formula, symmetry, case, method, remark, result
Pt-Sr-Ca compound Pt5SrCa6, "Cmmm, no. 65", -, ML-DFT-r2SCAN, -, states at the Fermi level 0.194 per eV per atom
zinc carbide ZnC6, "P6_3/mmc, no. 194", -, ML-DFT-r2SCAN, -, states at Fermi level 0.167 per eV per atom
HfH2 on BeTe(110), -, -, ML-r2SCAN with HSE06 band edges, this method failed a lab check, hole barrier 0.88 eV
YMgTa2BiO9, "P-43n, no. 218", at 300 K, ML-DFT-r2SCAN, -, tunnelling percent of conductivity 36.4
barium thorium indium phosphide BaThInP3, "Cmcm, no. 63", -, ML-r2SCAN + SOC, -, valence spin splitting 0.00 meV
Sr2Ca4TaTi2Sb6, R3, -, ML-r2SCAN+rVV10, -, reflectance (dip in reflectance) 30.6 %
holmium cadmium germanide Ho2CdGe2, "P4/mbm, no. 127", -, ML-DFT-r2SCAN, -, Debye temperature 290 K
Zr-Pd-Ga compound Zr2PdGa, "P4/mmm, no. 123", -, ML-DFT-r2SCAN, -, absorption of a small sphere in water (400 to 700 nm) 17.7 μm²/μm³
Cs2Mg3H8, C2/m, -, ML-DFT-HSE06, -, estimated least direct gap 4.24 eV
KCo7H5PtSe2O8, R-3m, -, ML-r2SCAN+rVV10, -, distance to the next valence band 0.012 eV
lithium titanium nitride Li2TiN2, "P-3m1, no. 164", -, ML-DFT-r2SCAN, -, hole density of states mass 1.14 m_e
Fm-3m Rh(100) on Pmc21 AlGaN2(100) [wurtzite (11-20)], -, -, ML-r2SCAN+rVV10 with HSE06 band edges, this method failed a lab check, hole barrier 2.12 eV
ScGeSe, "P4/nmm, no. 129", -, ML-r2SCAN+rVV10, -, sunlight absorbed by an opaque piece 45.8 %
copper cobalt tin oxide CuCoSnO4, "P4_122, no. 91", -, ML-r2SCAN+U, -, gap slope with pressure 16 meV/GPa
sodium protactinium tantalum oxide Na2PaTaO6, "P4mm, no. 99", -, ML-r2SCAN shifted to the HSE06 gap, -, refractive index at 589 nm (along c) 1.92
calcium magnesium gold selenide Ca4MgAuSe2, "P-6m2, no. 187", -, ML-r2SCAN+rVV10, -, formation energy with spin-orbit coupling -1.23 eV/atom
Pd-Cu-Al compound Pd6CuAl, "P4/mmm, no. 123", -, ML-DFT-r2SCAN, -, resistivity times mean free path along best axis 7.8 ×10⁻¹⁶ Ω m²
Pu2BO2F4, "P-1, no. 2", -, ML-r2SCAN+U shifted to the HSE06 gap, -, onset of direct absorption at 1 per μm 1.41 eV
Cu3InSiS4, "P-43m, no. 215", -, ML-r2SCAN+rVV10 shifted to the HSE06 gap, -, onset of direct absorption at 10 per μm 2.83 eV
film of Hf3Si2 on AlGaN2 (0001), -, -, ML-r2SCAN with HSE06 band edges, this method failed a lab check, hole barrier 3.19 eV
barium aluminum telluride Ba3Al2Te6, "C2/c, no. 15", -, ML-DFT-HSE06, -, estimated band gap with spin-orbit coupling 2.31 eV
yttrium manganese gallium telluride Y3MnGaTe7, "P6_3, no. 173", -, ML-r2SCAN and HSE06, -, largest longitudinal d 21.6 pC/N
NiSb2Se4, Amm2, -, ML-DFT-r2SCAN, -, vibrational free energy (298 K) -45 meV/atom
amorphous Zn57Mo26Y17 oxide, -, -, ML-r2SCAN with HSE06's shift, a learned potential made the glass; this method failed a lab check, refractive index at 633 nm 2.027